the alpha-calcium orthosilicate (10-10) surface (space group P-3m1, trigonal) was studied in ML-r²SCAN, where its γ_surf equals 1.18 J m-2.

Within ML-r2SCAN+rVV10, the CsTe₃V₂ (100) surface (space group P2₁/m, monoclinic) is found to have a γ_surf of 0.32 J m-2.

Within ML-r2SCAN+U, Hg₃Mn₄Mo₈O₂₄Zn (space group R-3, rhombohedral) is found to have a predicted band gap of 1.14 eV.

Within ML-r²SCAN, amorphous Ti60Se24Y16 oxide (remark: a learned potential made the glass) is found to have a static relative permittivity of 21.9.

Co and Cu on each other's sites in CoCu₂Ni₉ (space group P4/mmm, tetragonal) (charge: 0) was studied in ML-r²SCAN, where its E_f (close antisite pair) equals -0.15 eV.

Within ML-r²SCAN, CuWO2 (space group P63/mmc) is found to have a modulus of rigidity of 51 GPa.

Within ML-r²SCAN, Ga₂Mg₃Te₆ (space group Pc, monoclinic) is found to have an average electron effective mass of 0.40 m_0.

Within ML-r2SCAN with HSE06 band edges, N-terminated diamond (110) contacted by YSb (remark: this method failed a lab check) is found to have an electron injection barrier of 2.68 eV.